Machine-learning estimates for known or invented materials

ML-HSE06 run on wurtzite-derived Mg₂PN₃, Cu_{Mg} defect (remark: further charges may be stable) finished: acceptor level (0/-1) above E_v = 1.69 eV
ML-DD-RSH-CAM run on SnMg₂BaGeTe₆ [I4/m], As_{Ge} defect (remark: further charges may be stable) finished: acceptor level (0/-1) above E_v = 0.82 eV
ML-r²SCAN with HSE06 band edges run on NbAlSr₄O₈ [P2₁/c], Co_{Nb} defect (remark: further charges may be stable) finished: acceptor level (0/-1) above E_v = 1.45 eV
ML-HSE06 run on ordered ZnSe₀.₇₅S₀.₂₅ [P4̄3m], H_{Se} defect (remark: further charges may be stable) finished: acceptor level (0/-1) above E_v = 1.95 eV
ML-HSE06 run on ordered CaGe₀.₅Si₀.₅N₂ [I4̄], Ga_{Ge} defect (remark: further charges may be stable) finished: acceptor level (0/-1) above E_v = 0.68 eV
ML-r²SCAN with HSE06 band edges run on Ga7AlAs8 [F-43m], Mg on Ga's site (remark: further charges may be stable) finished: acceptor level (0/-1) above E_v = 0.02 eV
ML-r²SCAN with HSE06 band edges run on ZnP2N4 [I-42d], O on N's site (remark: further charges may be stable) finished: acceptor level (0/-1) above E_v = 3.86 eV
ML-r²SCAN+rVV10 with HSE06 band edges run on C6H3Cl2OTl [P21/c], N on O's site (remark: further charges may be stable) finished: acceptor level (0/-1) above E_v = 1.79 eV